# Approximate values from a learned model (not calculations)

Calculations on largely disordered Be3Pt on amorphous Al2O3 with 4.5 O/nm² between them with ML-DFT-r2SCAN (remark: a learned potential made the glass) yield a unrelaxed work of separation of 3.20 J/m².
With ML-DFT-r2SCAN, we obtain for Nb3La on a-Al2O3, interfacial oxygen 7 nm⁻² (remark: a learned potential made the glass) a unrelaxed work of separation of 2.44 J/m².
With ML-DFT-r2SCAN, we obtain for NbSi on a-ZrO2, interfacial oxygen 2 nm⁻² (remark: a learned potential made the glass) a unrelaxed work of separation of 2.82 J/m².
Calculations on AuTi on a-HfO2, interfacial oxygen 4.5 nm⁻² with ML-DFT-r2SCAN (remark: a learned potential made the glass) yield a unrelaxed work of separation of 3.67 J/m².
With ML-DFT-r2SCAN, we obtain for Re3Sc on amorphous HfO2 (remark: a learned potential made the glass) a unrelaxed work of separation of 3.62 J/m².
With ML-DFT-r2SCAN, we obtain for WCu on a-SiO2 (remark: a learned potential made the glass) a unrelaxed work of separation of 0.78 J/m².
Calculations on IrW on amorphous Al2O3 with ML-DFT-r2SCAN (remark: a learned potential made the glass) yield a unrelaxed work of separation of 2.32 J/m².
Calculations on crystalline TiWN2 on amorphous SiO2 with ML-DFT-r2SCAN (remark: a learned potential made the glass) yield a unrelaxed work of separation of 1.07 J/m².